Estimated by a model fitted to DFT

| formula | method | remark | work of separation [J/m²] |
|---|---|---|---|
| film of cubic HoRh(110) on hexagonal NiSb(10-10) | ML-r2SCAN+rVV10 | - | 2.21 |
| film of hexagonal FeSn(10-10) on orthorhombic NbB(010) | ML-r2SCAN+rVV10 | - | 3.16 |
| film of monoclinic ScAl3N4(010) [wurtzite (11-20)] on monoclinic NiWO4(120) | ML-r2SCAN+rVV10 | - | 2.21 |
| film of tetragonal TiAl(001) on hexagonal YbSi2(11-20) | ML-r2SCAN+rVV10 | - | 3.16 |
| film of cubic MgCu2(111) on tetragonal AgInSe2(110) | ML-r2SCAN+rVV10 | this method failed a lab check: work of separation | 1.45 |
| film of cubic VRh3(110) on rhombohedral LiPb(10-11) | ML-r2SCAN+rVV10 | - | 2.77 |
| film of cubic AlAs(110) on rhombohedral Ba3As2O8(01-12) | ML-r2SCAN+rVV10 | - | 1.37 |
| Im-3m Li(100) on Fd-3m LaRh2(100) | ML-r2SCAN+rVV10 | - | 2.07 |
| film of cubic NiAl(110) on orthorhombic CsO(011) | ML-r2SCAN+rVV10 | this method failed a lab check: work of separation | 0.48 |
| film of orthorhombic BaPbO3(001) on orthorhombic ScAlO3(100) | ML-r2SCAN+rVV10 | - | 1.61 |
| film of cubic C(110) on rhombohedral RbHoS2(10-14) | ML-r2SCAN+rVV10 | - | 0.7 |
| film of monoclinic TaSb2(001) on cubic VN(100) | ML-r2SCAN+rVV10 | - | 2.24 |
| film of monoclinic Pt3Si(11-1) on orthorhombic LaGaO3(110) | ML-r2SCAN+rVV10 | this method failed a lab check: work of separation | 1.47 |
| film of cubic K(100) on rhombohedral LaCuO3(01-12) | ML-r2SCAN+rVV10 | - | 2.77 |
| Im-3m Mo(110) on I4/mmm Ca4As2O(101) | ML-r2SCAN+rVV10 | this method failed a lab check: work of separation | 1.94 |
| film of trigonal Ag2F(01-11) on orthorhombic YGe3(010) | ML-r2SCAN+rVV10 | - | 2.85 |
| film of cubic Ag(100) on monoclinic BiO2(111) | ML-r2SCAN+rVV10 | this method failed a lab check: work of separation | 1.86 |
| Fm-3m PrH2(111) on I41/amd HfSiO4(101) | ML-r2SCAN+rVV10 | this method failed a lab check: work of separation | 1.27 |
| P6/mmm CoSn(20-21) on R-3m B6As(01-12) | ML-r2SCAN+rVV10 | this method failed a lab check: work of separation | 2.79 |
| film of TiSi2(010) [Cmcm] on rhombohedral NaRhO2(10-14) | ML-r2SCAN+rVV10 | this method failed a lab check: work of separation | 2.88 |
| film of tetragonal MoO2(101) on rhombohedral PtCoO2(0001) | ML-r2SCAN+rVV10 | - | 4.03 |
| film of hexagonal Hf(0001) on rhombohedral MgCN2(01-12) | ML-r2SCAN+rVV10 | this method failed a lab check: work of separation | 1.15 |
| V(110) on CoSi(001) | ML-r2SCAN+rVV10 | this method has passed no lab check, and failed one on pairs that react | 4.96 |
| film of tetragonal CuGaSe2(101) on cubic BeTe(110) | ML-r2SCAN+rVV10 | - | 0.33 |
| film of cubic Cu3VS4(110) on cubic CdF2(110) | ML-r2SCAN+rVV10 | - | 0.81 |
| film of hexagonal Tc(10-10) on cubic Cu(100) | ML-r2SCAN+rVV10 | - | 3.83 |
| Ba(110) on anatase-type TiO2(001) | ML-r2SCAN+rVV10 | this method failed a lab check: a work of adhesion's change between two substrates | 1.9 |
| film of tetragonal ZnSnSb2(110) on trigonal SrSb2O6(10-11) | ML-r2SCAN+rVV10 | - | 0.83 |
| film of cubic LaH2(111) on tetragonal SrZnF4(112) | ML-r2SCAN+rVV10 | this method failed a lab check: work of separation | 1.3 |
| I4/mcm Mo2B(101) on Pm-3m ErMg(111) | ML-r2SCAN+rVV10 | - | 3.4 |
| film of orthorhombic W2C(010) on orthorhombic SrSn(010) | ML-r2SCAN+rVV10 | - | 2.26 |
| Ce(001) on PdSi(011) (MnP structure) | ML-r2SCAN+rVV10 | this method has passed no lab check, and failed one on pairs that react | 3.14 |